Estimates, from a fitted model

For each compound: ML-estimated heat conductivity [W/(m K)]; ML-estimated compression modulus [GPa]; ML-estimated average volume per atom [Å³]; ML-estimated Debye temperature [kelvins]; ML-estimated polycrystalline Young's modulus [GPa]
CsCl$_{0.99}$Br$_{0.01}$ | 0.89, 18, 35, 170, 24
Cu$_{0.68}$Ag$_{0.3}$In$_{0.92}$Ga$_{0.08}$Te$_2$ | 1.59, 41, 30, 180, 48
LiEuCl3 | 1.15, 33, 23, 240, 42
Tl2S0.7Se0.3 | 0.499, 18, 30, 110, 22
Rh0.042Ni0.798Be0.04Mg0.12S | 3.17, 90, 15.2, 370, 110
Ca$_{0.95}$Sr$_{0.05}$MoO$_4$ | 3.62, 80, 13.1, 400, 100
Cs7Cd4Te8 | 0.53, 15, 43, 120, 19
Ce2Ru2O7 | 3.88, 180, 12.4, 450, 190
Cu$_{0.15}$Ni$_{0.85}$As$_2$O$_4$ | 3.02, 49, 13.8, 310, 59
Fe2GeO4(OH)2 | 4.96, 140, 9.7, 540, 150
Be$_2$ZnTe$_3$ | 12.8, 58, 24, 290, 80
Cs$_3$Zr$_3$Sb$_4$ | 1.75, 27, 36, 150, 38
Ba$_3$SiRu$_2$O$_9$ | 1.77, 120, 14.0, 350, 120
LaHf$_4$As$_2$ | 5.9, 110, 22, 250, 150
La$_{1.5}$Ca$_{1.5}$Te$_4$ | 1.10, 37, 34, 190, 50
In6CuSe10 | 2.14, 36, 27, 190, 43
MgGeAsP | 9.7, 65, 23, 330, 77
Mn0.9499Bi0.0501 | 4.25, 120, 13.2, 380, 160
Na$_{11}$Mg$_2$Sb$_5$ | 1.45, 24, 29, 250, 32
RhMgBi | 15.0, 100, 19.9, 220, 90
Ba$_{0.38}$Sr$_{0.62}$F$_2$ | 3.38, 62, 17.5, 330, 76
Hf$_4$N | 20.2, 150, 18.1, 270, 200
Zr$_{0.06}$Hf$_{0.94}$F$_4$ | 3.68, 90, 12.3, 390, 130
CrC$_{0.8}$N$_{0.2}$ | 18.8, 290, 8.4, 750, 420
GaAlTe$_3$ | 1.44, 30, 31, 200, 41
CaIF | 2.33, 24, 25, 210, 36
Mn$_3$Ge$_2$S$_6$ | 2.38, 45, 20, 270, 60
BeGeAs2 | 37.1, 78, 19.6, 410, 130
CePtSb | 1.80, 100, 25, 230, 110
K$_{12}$Cr$_4$S$_{13}$ [I$\bar{4}$3m] | 1.37, 22, 28, 230, 26
CsBa2F5 | 1.44, 38, 22, 230, 43
ZnGeO3 | 7.2, 200, 10.1, 490, 180